Machine-learning estimates for known or invented materials

Q: What does ML-r²SCAN give for melt-quenched amorphous In₂O₃–SnO₂–SiO₂ (24.2 mol% In₂O₃, 41 mol% SnO₂, 34.8 mol% SiO₂) (remark: a learned potential made the glass)?
A: The zero-frequency dielectric constant is 11.8.

Task: estimate the ML-r²SCAN result for amorphous Al88Cu12 oxide (remark: a learned potential made the glass).
Answer: zero-frequency dielectric constant 9.0